Surrogate-model predictions

ML-predicted r²SCAN+rVV10 run on P63/mmc WS2(0001) on Amm2 BaTiO3(100) finished: work of separation = 0.5 J/m²
ML-predicted r²SCAN+rVV10 run on film of MgB₂(101̄1) on Mo(100) finished: work of separation = 4 J/m²
ML-predicted r²SCAN+rVV10 run on film of BaTe₃(100) on ZnSe(110) finished: work of separation = 0.3 J/m²
ML-predicted r²SCAN+rVV10 run on film of Au(100) on Ni₃Sn₄(100) finished: work of separation = 2.5 J/m²
ML-predicted r²SCAN+rVV10 run on Pnma NiGe(101) on Fm-3m ErAs(100) finished: work of separation = 1.9 J/m²
ML-predicted r²SCAN+rVV10 run on film of body-centered cubic W(111) on YMg(110) finished: work of separation = 3.3 J/m²
ML-predicted r²SCAN+rVV10 run on film of Lu₂Sn₂O₇(110) on SiC(110) [F4̄3m] finished: work of separation = 1.7 J/m²
ML-predicted r²SCAN+rVV10 run on P-3m1 Co2AlSi2(11-20) on P42/m PdS(110) (remark: this method failed a lab check: work of separation) finished: work of separation = 1.6 J/m²
ML-predicted r²SCAN+rVV10 run on film of Pt(110) on SrZnF₄(001) (remark: this method failed a lab check: work of separation) finished: work of separation = 0.8 J/m²
ML-predicted r²SCAN+rVV10 run on film of Ti(0001) on MgPd(110) finished: work of separation = 3.5 J/m²
ML-predicted r²SCAN+rVV10 run on film of NbIr(101) on Na₃As(0001) (remark: this method failed a lab check: work of separation) finished: work of separation = 1.3 J/m²
ML-predicted r²SCAN+rVV10 run on Fm-3m Na2S(111) on P-3m1 ThCu2P2(0001) finished: work of separation = 0.5 J/m²
ML-predicted r²SCAN+rVV10 run on film of ScAl₃(111) on Ta₄AlC₃(0001) finished: work of separation = 3.8 J/m²
ML-predicted r²SCAN+rVV10 run on film of InP(110) on Ge(100) finished: work of separation = 1.3 J/m²
ML-predicted r²SCAN+rVV10 run on Fd-3m MgCu2(111) on Pnma PdSi(101) finished: work of separation = 2.8 J/m²
ML-predicted r²SCAN+rVV10 run on film of Mo₃Ga(111) on MgTe₂O₅(010) (remark: this method failed a lab check: work of separation) finished: work of separation = 2.2 J/m²
ML-predicted r²SCAN+rVV10 run on Ca(001) bonded to ThO₂(111) (remark: this method failed a lab check: a work of adhesion's change between two substrates) finished: work of separation = 0.9 J/m²
ML-predicted r²SCAN+rVV10 run on film of MoSi₂(001) on CaI₂(0001) (remark: this method failed a lab check: work of separation) finished: work of separation = 0.3 J/m²
ML-predicted r²SCAN+rVV10 run on film of YNbO₄(010) on YF₃(101) finished: work of separation = 0.8 J/m²
ML-predicted r²SCAN+rVV10 run on film of NbP(103) on TiGe₂(111) finished: work of separation = 1.8 J/m²
ML-predicted r²SCAN+rVV10 run on film of cubic La(100) on W₂B(211) finished: work of separation = 3.4 J/m²
ML-predicted r²SCAN+rVV10 run on Im-3m Mo(100) on P42/nmc ZrO2(101) (remark: this method failed a lab check: work of separation) finished: work of separation = 2.4 J/m²
ML-predicted r²SCAN+rVV10 run on film of MgAu(100) on RbLuO₂(101̄4) (remark: this method failed a lab check: work of separation) finished: work of separation = 0.8 J/m²
ML-predicted r²SCAN+rVV10 run on film of Ir₃Ge₇(110) on Ti₃Ge(110) finished: work of separation = 2.9 J/m²
ML-predicted r²SCAN+rVV10 run on Im-3m Mo(110) on Pnma BaCO3(001) (remark: this method failed a lab check: work of separation) finished: work of separation = 0.5 J/m²
ML-predicted r²SCAN+rVV10 run on P63/mmc VP(10-10) on Fm-3m TiC(100) finished: work of separation = 2.6 J/m²
ML-predicted r²SCAN+rVV10 run on film of NbAu₂(101̄0) on KO(111) (remark: this method failed a lab check: work of separation) finished: work of separation = 3.6 J/m²
ML-predicted r²SCAN+rVV10 run on film of LaRh₂(100) on Ag(111) finished: work of separation = 2.3 J/m²
ML-predicted r²SCAN+rVV10 run on film of B₁₃C₂(0001) on Ba₂MgWO₆(111) (remark: this method failed a lab check: work of separation) finished: work of separation = 3.4 J/m²
ML-predicted r²SCAN+rVV10 run on film of Mg₃Sb₂(0001) on Nd₂O₂Se(011̄1) finished: work of separation = 0.8 J/m²
ML-predicted r²SCAN+rVV10 run on I41md NbAs(001) on Pmc21 AlInN2(010) [wurtzite (10-10)] (remark: this method failed a lab check: work of separation) finished: work of separation = 3.4 J/m²
ML-predicted r²SCAN+rVV10 run on film of Sn(101) on PaAs₂(001) finished: work of separation = 1 J/m²